Estimates from a network trained on simulations for known or invented materials:

Q: What does ML-r²SCAN+rVV10 give for scandium(III) telluride in I41md?
A: The direction-averaged phonon thermal conductivity of the isotopically pure crystal at room temperature from the Boltzmann transport equation with r2SCAN is 3.11 W m⁻¹ K⁻¹.

Q: What does ML-r²SCAN+U give for MoGd3O7 in C2/c (absolute temperature 300 K)?
A: The lattice thermal conductivity without isotope scattering is 2.39 W m⁻¹ K⁻¹.

Task: estimate the ML-r²SCAN+rVV10 result for CdTe2P3Os3Se2 in P21/c.
Answer: direction-averaged phonon thermal conductivity of the isotopically pure crystal at room temperature from the Boltzmann transport equation with r2SCAN 8.0 W m⁻¹ K⁻¹

Task: estimate the ML-r²SCAN result for ZrCeSr6Na4O12 in P-1.
Answer: direction-averaged phonon thermal conductivity of the isotopically pure crystal at room temperature from the Boltzmann transport equation with r2SCAN 2.73 W m⁻¹ K⁻¹

Q: What does ML-r²SCAN+rVV10 give for Cr2MnTe4 in Fd-3m (temperature: 300)?
A: The direction-averaged phonon thermal conductivity of the isotopically pure crystal at room temperature from the Boltzmann transport equation with r2SCAN is 7.7 W m⁻¹ K⁻¹.

Task: estimate the ML-r²SCAN result for SrAgTe2O7 in Ama2 (at 300 K).
Answer: lattice thermal conductivity without isotope scattering 3.09 W m⁻¹ K⁻¹

Task: estimate the ML-r²SCAN result for ScTlCl4 in Pnma (temperature: 300).
Answer: direction-averaged phonon thermal conductivity of the isotopically pure crystal at room temperature from the Boltzmann transport equation with r2SCAN 0.42 W m⁻¹ K⁻¹

Task: estimate the ML-r²SCAN result for BaPt4P6 in R-3 (at 300 K).
Answer: lattice thermal conductivity without isotope scattering 14.6 W m⁻¹ K⁻¹

Task: estimate the ML-r²SCAN result for Gd3Sc5O12 in Ia-3d.
Answer: direction-averaged phonon thermal conductivity of the isotopically pure crystal at room temperature from the Boltzmann transport equation with r2SCAN 2.35 W m⁻¹ K⁻¹

Q: What does ML-r²SCAN give for ZnBe13Te14 in P3 (temperature: 300)?
A: The direction-averaged phonon thermal conductivity of the isotopically pure crystal at room temperature from the Boltzmann transport equation with r2SCAN is 34 W m⁻¹ K⁻¹.

Q: What does ML-r²SCAN give for double perovskite TaDyBa2O6 in I4/m (absolute temperature 300 K)?
A: The lattice thermal conductivity without isotope scattering is 2.11 W m⁻¹ K⁻¹.

Task: estimate the ML-r²SCAN+rVV10 result for C4H7N3O2S in P2/c.
Answer: direction-averaged phonon thermal conductivity of the isotopically pure crystal at room temperature from the Boltzmann transport equation with r2SCAN 1.68 W m⁻¹ K⁻¹

Task: estimate the ML-r²SCAN+U result for AlCoF6 in P-1 (absolute temperature 300 K).
Answer: lattice thermal conductivity without isotope scattering 9.9 W m⁻¹ K⁻¹

Task: estimate the ML-r²SCAN result for K3Al2H3F12 in C2/m (at 300 K).
Answer: lattice thermal conductivity without isotope scattering 1.37 W m⁻¹ K⁻¹

Task: estimate the ML-r²SCAN+U result for Mg12Mn4Se3S3O12 in R-3 (at 300 K).
Answer: lattice thermal conductivity without isotope scattering 4.7 W m⁻¹ K⁻¹

Task: estimate the ML-r²SCAN+rVV10 result for InMg3PSe3 in R3m (temperature: 300).
Answer: direction-averaged phonon thermal conductivity of the isotopically pure crystal at room temperature from the Boltzmann transport equation with r2SCAN 15.3 W m⁻¹ K⁻¹